A neutral O vacancy (V_O) in Lu2La3B3O12 (Ia-3d) (O-rich) was studied in ML-DFT (r2SCAN), where its change in total magnetic moment equals 0.00 μ_B.